All results below come from a machine-learned surrogate that estimates what the named method would give; none is a calculation or measurement. Some random noise has been added.

For the Hf–Sc complex (Hf(Ga)–Sc(Ga)) in alpha-GaN, the binding energy for neutral defects (positive if bound) at the surrogate HSE06 level of theory is 0.9 eV.
The E_bind (neutral pair from neutral constituents, positive means attraction) for a defect pair of an As substitutional on S and a N substitutional on S in 2H-molybdenum disulfide (P63/mmc), according to surrogate HSE06, is about 0.3 eV.
We consider substitutional arsenic on the gallium site adjacent to vanadium in an interstitial position in 3C-gallium(III) phosphide, for which the surrogate HSE06 binding energy for neutral pair from neutral constituents (positive = bound) is 1.54 eV.
Based on surrogate HSE06, the E_b (neutral defects, energy released on pairing) for copper in an interstitial position paired with niobium in an interstitial position in B3 AlAs is estimated at 0.5 eV.
Question: For a Ru substitutional on Zn adjacent to a Nb interstitial in wurtzite zinc oxide (P6_3mc, hexagonal), what is the binding energy of the complex (neutral pair from neutral constituents, positive means attraction) in surrogate HSE06? Answer: 3.61 eV.
Result for a vacancy of Al next to vanadium on Al's site in zinc-blende AlAs (F-43m), surrogate HSE06 level, Eb (> 0 is attractive) for neutral defects: 2.46 eV.
The complex binding energy for neutral defects (> 0 is attractive) obtained with surrogate HSE06 for a complex of Cd incorporated on the Zn sublattice and Na at an interstitial site in InGaZnO₄ (IGZO) (P2/m, No. 10, an ordered alloy) is about 0.4 eV.
Surrogate HSE06 predicts the binding energy (positive = bound) for neutral defects for Cd_Ge–V_O in tetragonal germanium(IV) oxide to be about 4.4 eV.
The surrogate HSE06 binding energy of the complex for neutral defects (isolated defects minus complex) for an Al–Mo defect pair (Al$_\text{Sn}$–Mo$_\text{i}$) in rutile SnO$_{2}$ (No. 136) is 4.3 eV.
